These calculated values have been blurred a little, so none is exact.

Density functional theory with approximate HSE06 + SOC puts the conduction band step from the first layer to the second layer for InAs0.875Sb0.125/AlSb on Al0.5625Ga0.4375Sb(110) at 1.64 eV.
The approximate HSE06 + SOC prediction for the conduction band step from the first layer to the second layer of a Hg0.4375Zn0.1875Cd0.375S/Ge heterostructure, (110) orientation, at the in-plane lattice constant of Ge (remark: this method failed a lab check: barrier for electrons) is about 0.7 eV.
Within the approximate HSE06 + SOC approximation, the conduction band step from the first layer to the second layer for a MgxZn1−xO (x = 0.375)/ZnO heterostructure, (0001) orientation, at the in-plane lattice constant of In0.3125Al0.6875N takes the value about -0.49 eV.
The entry for In0.75Ga0.25As0.375P0.625/InP on InP(001) records the approximate HSE06 + SOC conduction band step from the first layer to the second layer as 0.29 eV.
[approximate HSE06 + SOC] The conduction band step from the first layer to the second layer for a GaAs1−xSbx (x = 0.4375)/InxGa1−xP (x = 0.9375) heterostructure, (110) orientation, at the in-plane lattice constant of InP is about 0.1 eV.
Going by approximate HSE06 + SOC, the conduction band step from the first layer to the second layer for a GaAs/AlxGa1−xAs (x = 0.875) heterostructure, (001) orientation, at the in-plane lattice constant of GaAs should be about 0.13 eV.
For reference, the approximate HSE06 + SOC conduction band step from the first layer to the second layer for In0.1875Ga0.8125As/GaAs0.8125Sb0.1875 on In0.5Ga0.5P(001) is 0.2 eV.
Approximate HSE06 + SOC conduction band step from the first layer to the second layer for a Si1−xGex (x = 0.46875)/Ge1−xSnx (x = 0.09375) heterostructure, (001) orientation, at the in-plane lattice constant of Ge: 0.50 eV.
We consider Al0.125Ga0.875As0.375Sb0.625/Al0.125Ga0.875As0.5625Sb0.4375 on InP(001), for which the approximate HSE06 + SOC conduction band step from the first layer to the second layer is -0.24 eV.
Next is a β-Ga2O3/β-Al0.75In0.5Ga0.75O3 heterostructure, (010) orientation, at the in-plane lattice constant of β-Ga2O3, where approximate dielectric-dependent hybrid + SOC puts the conduction band step from the first layer to the second layer at about -0.08 eV.
Method: approximate dielectric-dependent hybrid + SOC; property: conduction band step from the first layer to the second layer; structure: a β-AlxIn1−xGaO3 (x = 0.5)/β-(InxGa1−x)2O3 (x = 0.125) heterostructure, (010) orientation, at the in-plane lattice constant of β-Ga2O3; value: 0.12 eV.
For reference, the approximate HSE06 + SOC conduction band step from the first layer to the second layer for a ZnxCd1−xSe (x = 0.875)/ZnSe1−xTex (x = 0.125) heterostructure, (001) orientation, at the in-plane lattice constant of GaAs is 0.1 eV.
Modelling In0.5625Al0.4375Sb/In0.75Al0.25Sb on InSb(110) with approximate HSE06 + SOC, one finds that the conduction band step from the first layer to the second layer is about 0.09 eV.
